Estimates, from a fitted model

RT ML-estimated static dielectric constant of K$_{2}$MgO$_{2}$: 8.9